amorphous Ta0.9Si0.1O2.45 on monolayer MoSe2 was studied in ML-r2SCAN with hybrid band edges (remark: a learned potential made the glass; this method failed a lab check), where its electron barrier height equals 0.65 eV. Cu3SiS4 in Pmn21 was studied in ML-r2SCAN meta-GGA, where its E_form equals -0.51 eV/atom.